Machine-learning estimates, not calculations

At the ML-estimated r²SCAN+rVV10 level, a film of La(001) on TaC(110) (rock salt structure) (remark: this method has passed no lab check, and failed one on pairs that react) shows a work of separation of 3.71 J/m².

At the ML-estimated r²SCAN+rVV10 level, tetragonal AgAlSe2(110) covered by hexagonal Be(0001) (remark: this method failed a lab check: work of separation) shows a work of separation of 0.81 J/m².

According to ML-estimated r²SCAN+rVV10, a film of Ba(110) on NiSi2(110) (fluorite structure) (remark: this method has passed no lab check, and failed one on pairs that react) has a work of separation of 1.93 J/m².

According to ML-estimated r²SCAN+rVV10, P63mc AlN(11-20) on P3121 GaPO4(10-10) has a work of separation of 1.43 J/m².

At the ML-estimated r²SCAN+rVV10 level, hexagonal LiPd(10-11) covered by rhombohedral LiPb(11-20) shows a work of separation of 1.59 J/m².

At the ML-estimated r²SCAN+rVV10 level, monoclinic PbTi3O7(001) covered by cubic NdTe(100) (remark: this method failed a lab check: work of separation) shows a work of separation of 1.48 J/m².

At the ML-estimated r²SCAN+rVV10 level, cubic InAs(110) covered by cubic Cs2GeF6(110) shows a work of separation of 0.31 J/m².

According to ML-estimated r²SCAN+rVV10, orthorhombic Ag2SO4(001) covered by hexagonal GaN(11-20) has a work of separation of 1.05 J/m².